Surrogate-model predictions for possibly hypothetical materials (not first-principles results):

[ML-r2SCAN] INbRh2Bi2 (space group Pmn21), at 300 K: κL (isotopically pure) = 3.4 W/(m·K)
[ML-r2SCAN] C9H10N2O (space group P-1), at 300 K: κL (isotopically pure) = 1.89 W/(m·K)
[ML-r2SCAN+rVV10] Ra8SrSb6 (space group No. 148), at 300 K: κL (isotopically pure) = 0.73 W/(m·K)
[ML-r2SCAN] Zr2Ni2AlBi (space group No. 115), temperature: 300: average lattice thermal conductivity κL at room temperature without isotope scattering (Boltzmann transport equation, r2SCAN) = 11.1 W/(m·K)
[ML-r2SCAN+U] Mg2CrV3O8 (space group No. 148), at 300 K: κL (isotopically pure) = 30.5 W/(m·K)
[ML-r2SCAN] Mg4CdSe5 (space group C2/m), at 300 K: κL (isotopically pure) = 2.92 W/(m·K)
[ML-r2SCAN+U] Cs3K9Na12Fe8F48 (space group No. 2), at 300 K: κL (isotopically pure) = 0.87 W/(m·K)
[ML-r2SCAN] SrVSbO6 (space group No. 163): average lattice thermal conductivity κL at room temperature without isotope scattering (Boltzmann transport equation, r2SCAN) = 4.0 W/(m·K)
[ML-r2SCAN+U] CoLu2O4 (space group Fd-3m), at 300 K: κL (isotopically pure) = 15.4 W/(m·K)
[ML-r2SCAN+U] Ba2MnO4 (space group I41/acd), at 300 K: κL (isotopically pure) = 5.1 W/(m·K)
[ML-r2SCAN] Na6CoBr8 (space group No. 225): average lattice thermal conductivity κL at room temperature without isotope scattering (Boltzmann transport equation, r2SCAN) = 0.99 W/(m·K)
[ML-r2SCAN+U] CaCu2Ni2F14 (space group P1), at 300 K: κL (isotopically pure) = 2.03 W/(m·K)
[ML-r2SCAN] GaGe4As (space group No. 156), temperature: 300: average lattice thermal conductivity κL at room temperature without isotope scattering (Boltzmann transport equation, r2SCAN) = 40 W/(m·K)
[ML-r2SCAN] Gd10Ru3PtO24 (space group No. 12): average lattice thermal conductivity κL at room temperature without isotope scattering (Boltzmann transport equation, r2SCAN) = 5.1 W/(m·K)
[ML-r2SCAN+rVV10] CrNSeO3 (space group No. 12), at 300 K: κL (isotopically pure) = 11.7 W/(m·K)
[ML-r2SCAN+rVV10] AlPoI (space group Pnma), at 300 K: κL (isotopically pure) = 1.44 W/(m·K)
[ML-r2SCAN] PbZn2SiN4 (space group No. 31), temperature: 300: average lattice thermal conductivity κL at room temperature without isotope scattering (Boltzmann transport equation, r2SCAN) = 25.4 W/(m·K)
[ML-r2SCAN+rVV10] AgMgInSe3 (space group No. 8), at 300 K: κL (isotopically pure) = 1.14 W/(m·K)
[ML-r2SCAN+rVV10] Ba2AgAsS (space group No. 194): average lattice thermal conductivity κL at room temperature without isotope scattering (Boltzmann transport equation, r2SCAN) = 2.39 W/(m·K)
[ML-r2SCAN] MnScAlS4 (space group No. 74), at 300 K: κL (isotopically pure) = 6.6 W/(m·K)
[ML-r2SCAN] Hf2N2S (space group No. 164), at 300 K: κL (isotopically pure) = 15.5 W/(m·K)
[ML-r2SCAN] strontium lutetium oxide (space group No. 62), at 300 K: κL (isotopically pure) = 6.0 W/(m·K)
[ML-r2SCAN] FeVSiO5 (space group No. 91), at 300 K: κL (isotopically pure) = 10.5 W/(m·K)
[ML-r2SCAN+rVV10] Rb8Mg3Sn3Te12S5 (space group No. 121): average lattice thermal conductivity κL at room temperature without isotope scattering (Boltzmann transport equation, r2SCAN) = 0.43 W/(m·K)